Rough figures, taken from calculations and perturbed at random

Calculations on Te substituting As and migrating via a As vacancy in the +2 charge state in InGaAs2 (ordered zinc-blende) with approximate r2SCAN (remark: The guest and the vacancy have formal charges of one sign, so they may repel, and be kept together only by the definition; In r2SCAN, at the highest saddle, a mostly filled level lies 0.22 eV above the host's conduction edge, so with that method's gap the defect may not hold this charge there) yield a rate-limiting migration barrier (within the (0 0 1) plane) of 2.34 eV. Calculations on B on C's site next to Ga on Si's site in 4H-SiC with approximate HSE06 yield a binding energy of the pair in charge state 0 of 0.97 eV. With approximate HSE06, we obtain for interstitial Pd in charge state 0 in ZrO2 (monoclinic) a migration barrier (within the (1 0 0) plane) of 1.86 eV. Calculations on the 0 state of the Zr interstitial in zinc-blende BAs with approximate r2SCAN yield a migration energy (in all three dimensions) of 2.35 eV. With approximate HSE06, we obtain for a complex of Be substituting for Ga and a missing Ga atom in beta-Ga2O3 [C2/m] (remark: Be_Ga–v_Ga can rearrange into a lower defect; v_Ga can rearrange into a lower defect) a binding energy of the -2 complex of -0.43 eV. With approximate HSE06, we obtain for Ga substituting for Al paired with a Si atom occupying an Al site in theta-Al2O3 [C2/m] a location of ε(+1/-1) above the valence band edge of 5.87 eV. Calculations on the Sn_In-F_i complex in bixbyite In2O3 [Ia-3] with approximate HSE06 (remark: F_i can rearrange into a lower defect) yield a binding energy of the complex formed via Sn_In(+1) + F_i(-1) → Sn_In–F_i(0) of 0.27 eV. With approximate HSE06, we obtain for a N atom occupying an O site next to a P atom occupying a Si site in α-quartz SiO2 an energy lowering upon pairing, N_O(0) + P_Si(+1) → N_O–P_Si(+1) of -0.04 eV. Calculations on interstitial Hf atoms carrying total charge +2 in garnet Y3Al5O12 with approximate r2SCAN yield a migration barrier (in all three dimensions) of 2.71 eV. Calculations on migration of interstitial H in AlN [P63mc] (wurtzite, charge +1) with approximate r2SCAN yield a migration enthalpy (within the (0 0 1) plane) of 1.16 eV. Calculations on Sr on La's site next to a vacancy of O in rhombohedral LaAlO3 with approximate HSE06 yield a +1/0 thermodynamic level (from VBM) of 3.69 eV. Calculations on a complex of silver on the cadmium site and indium on the cadmium site in sphalerite-type CdTe with approximate HSE06 yield an equilibrium binding energy at mid-gap of 0.3 eV. With approximate HSE06, we obtain for the tungsten vacancy beside a vacant tungsten site in tungstenite (WS2) [P63/mmc] (remark: v_W–v_W(-2) may not be converged; v_W–v_W(-3) may not be converged) a ε(-2/-3) referenced to the valence band edge of 0.59 eV. Calculations on a nearest-neighbor pair of P replacing an In atom and a P_In substitution in cubic InP [F-43m] with approximate HSE06 (remark: at or just beyond a band edge in HSE06) yield a CBM-referenced depth of ε(+3/+2) of 1.3 eV. Calculations on a nearest-neighbor pair of a Ta_Hf substitution and nitrogen in place of one oxygen atom in HfZrO4 [Pc] (an ordered alloy) with approximate HSE06 (remark: some electrons of N_O–Ta_Hf(-4) may be the host's own) yield a position of the -2/-4 level above the VBM of 5.71 eV. With approximate HSE06, we obtain for the Ge_La-Y_La pair in hexagonal La2O3 a charge-conserving binding energy for Ge_La(+1) + Y_La(0) → Ge_La–Y_La(+1) of 0.11 eV.